# Learned estimates of DFT results for materials that may not exist (not simulated directly)

When Ga2 S2 Se2 Sr1 (space group R$\bar{3}$m) is calculated with ML-r²SCAN+rVV10, the ΔE$_f$ is -1.22 eV per atom.
We ran ML-r²SCAN+rVV10 on La5C2Br9 (space group Pnma) and found that its ΔE$_f$ is -1.97 eV per atom.